Machine-learning estimates for known or invented materials (not calculations).

Q: What does ML-r2SCAN give for orthorhombic Be6B3IBr2O9 [P21212]?
A: The bulk modulus B_0 is 88 GPa.

Task: estimate the ML-r2SCAN result for the tetragonal Co18Ga13Mn3Sc4 (001) surface [P42/mmc].
Answer: work function Φ 4.00 eV